Estimated by a model fitted to DFT

Calculations on the Al_Si substitutional defect immediately neighbouring substitutional As on the O site in alpha-quartz SiO2 in P3221 with ML-HSE06 yield an energy gain upon Al_Si(-1) + As_O(+1) → Al_Si–As_O(0) of 1.74 eV.

With ML-estimated HSE06, we obtain for Cl on the P sublattice and one As atom in place of a host P atom on neighbouring sites in zinc-blende InP (remark: shallow levels aren't counted) a (+2/0) level measured from the valence band maximum of 1.1 eV.

Calculations on the Si_Ga substitutional defect directly beside Cr at an interstitial site in wurtzite GaN with ML-predicted HSE06 yield a binding energy (Fermi level at the conduction band's bottom) of 0.25 eV.

With surrogate HSE06, we obtain for Lu on Ga's site next to Si on O's site in β-Ga2O3 (remark: shallow levels aren't counted) a location of ε(+4/+2) above the valence band edge of 2.13 eV.